At the ML-r2SCAN level, Zn3Ge4As8Rh18 (P-6m2) shows an estimated band gap of 0.0 eV.
At the ML-r2SCAN level, Mg8Zr15Ga3Cu4 (P4/mmm, tetragonal) shows a bulk modulus of 84 GPa.
According to ML-r2SCAN+rVV10, WNbSb2S2 (P-6m2, hexagonal) has a plasma energy of 3.1 eV.
According to ML-r2SCAN, the (10-11) CaGeSeO6 surface (P-6c2, hexagonal) has a surface energy per unit area of 1.0 J/m².
According to ML-r2SCAN, quasi-harmonic to first order, Li3Ni4Ge2Zn2 (Immm) has an average linear CTE at 300 K (r2SCAN) of 18 10⁻⁶/K.
At the ML-r2SCAN level, ScTi2CoPd7Au5 (F-43m) shows a formation energy of -0.5 eV per atom.
At the ML-r2SCAN level, a-Co-Sb (26 at.% Sb, balance Co) (remark: a learned potential made the glass) shows a formation energy relative to the pure elements of 0.2 eV per atom.
According to ML-r2SCAN+rVV10, 1L-WS2 on an Os(0001) electrode has an unrelaxed W_sep of 1.3 J/m².
According to ML-r2SCAN, Na3BO3 (Cmcm) has a high-frequency dielectric constant of 2.4.
At the ML-RPBE level, the (001) LaRuSn surface (P4/nmm, tetragonal) shows an OH adsorption energy using the revised PBE functional of Hammer, Hansen and Nørskov of -1.0 eV.
According to ML-r2SCAN+rVV10, NiAl(110) on SiO2(101) (α-cristobalite structure) (remark: this method failed a lab check) has a work of separation of 0.2 J/m².
According to ML-r2SCAN+rVV10, non-crystalline lanthanum hafnium oxide (La0.74Hf0.26O1.63) (remark: a learned potential made the glass) has a Young's modulus of 90 GPa.